Calculated results with some random noise added

{"compound": "beta-Si3N4", "space_group": "P63/m", "system": "vacancy of N next to a vacancy of Si", "method": "approximate hybrid DFT (HSE06)", "(2+/1+) level relative to the valence band maximum [eV]": 0.04}
{"compound": "baddeleyite-type HfO2", "system": "Si–N defect pair (Si_Hf–N_i)", "method": "approximate hybrid DFT (HSE06)", "(1+/1-) level relative to the valence band maximum [eV]": 2.42}
{"compound": "HfZrO4", "space_group": "Pc", "system": "La on Hf's site next to Sc on Hf's site, an ordered alloy", "method": "approximate hybrid DFT (HSE06)", "remark": "the host may rearrange around La_Hf–Sc_Hf(+1); the host may rearrange around La_Hf–Sc_Hf(0)", "(1+/0) level relative to the valence band maximum [eV]": 0.24}
{"compound": "4H-SiC", "space_group": "P6_3mc", "system": "Cl–vacancy defect pair (Cl_C–v_C)", "method": "approximate hybrid DFT (HSE06)", "remark": "Cl_C–v_C(+1) has rearranged away from the named sites", "(2+/1+) level relative to the valence band maximum [eV]": 0.96}
{"compound": "monoclinic ZrO2", "system": "C–Ta defect pair (C_O–Ta_Zr)", "method": "approximate hybrid DFT (HSE06)", "remark": "at or just beyond a band edge in HSE06", "(1-/2-) level relative to the valence band maximum [eV]": 4.9}
{"compound": "α-Al2O3", "system": "Cu in an interstitial position (Cu_i)", "method": "approximate hybrid DFT (HSE06)", "(3+/2+) level relative to the valence band maximum [eV]": 0.72}
{"compound": "argutite (GeO2)", "system": "N at the O position (N_O)", "method": "approximate hybrid DFT (HSE06)", "remark": "N_O(+5) can rearrange into a lower defect; N_O(+5) may not be converged; the host may rearrange around N_O(+4); the host may rearrange around N_O(+5)", "(5+/4+) level relative to the valence band maximum [eV]": 0.11}
{"compound": "anatase TiO2", "space_group": "I4_1/amd", "system": "N at the O position (N_O)", "method": "approximate hybrid DFT (HSE06)", "(5+/1-) level relative to the valence band maximum [eV]": 2.15}